Compound  Space group  Theory  Electron effective mass for density of states calculations [mₑ]
Sr2Ca3Lu6Mg4As12  C2/c  ML-r2SCAN+rVV10  0.82
C10H12Br6O  C2/c  ML-r2SCAN+rVV10  6.0
Ag3Cl2F  Cmc21  ML-DFT (r2SCAN)  0.33
Ac3Mg3Ge2SbO14  P321  ML-DFT (r2SCAN)  0.41